Approximate values from a learned model for materials that may not exist

cubic titanium cobalt silicide (TiCo4Si) (F-43m, No. 216) was studied in ML-r2SCAN, where its R_min at the reflectivity dip equals 54 %.